Surrogate-model predictions

Within surrogate HSE06, a nearest-neighbor pair of a Cu atom at an interstitial site and a Hf vacancy in polar orthorhombic HfO2 (remark: shallow levels aren't counted) is found to have an energy of the +1/0 transition above the valence band top of 1.39 eV.

The nearest-neighbour pair of Sc on the In sublattice and the P monovacancy in zinc-blende InP was studied in ML-estimated HSE06, where its Fermi-level-dependent binding energy at the valence band's top equals -0.04 eV.